Estimates, from a fitted model

Columns: ML-estimated high-frequency dielectric constant; ML-estimated volume per atom [Å³ per atom]; ML-estimated thermal conductivity κ [W/m·K]
Mg0.15Cu0.85MoO4 = 4.34 13.28 2.59
Sm3PtGaS7 = 6.9 21.2 1.14
Cu2ZnSnS1.06Se2.94 = 8.5 22.2 2.51
Li7Pr2NbP6 = 9.4 18.07 2.08
Ni6As2O11 = 4.04 10.04 7.8
R-3m CoAgSe2 = 14.1 18.94 4.83
SrMgCu2S4 = 6.3 19.68 1.23